Surrogate-model predictions

According to ML-estimated r2SCAN+rVV10, ZrRu(100) (Pm-3m) on a MgO2H2(0001) (P-3m1) substrate (remark: this method failed a lab check: work of separation) has a work of separation of 0.91 J/m². At the ML-estimated r2SCAN+rVV10 level, W(110) (Im-3m) on a La2BiO2(103) (I4/mmm) substrate shows a work of separation of 1.95 J/m². At the ML-estimated r2SCAN+rVV10 level, Fm-3m TiN(100) on R-3m RbLuS2(10-14) (remark: this method failed a lab check: work of separation) shows a work of separation of 0.67 J/m². At the ML-estimated r2SCAN+rVV10 level, Ti(0001) (P63/mmc) on a NbRh3(110) (Pm-3m) substrate shows a work of separation of 5.57 J/m².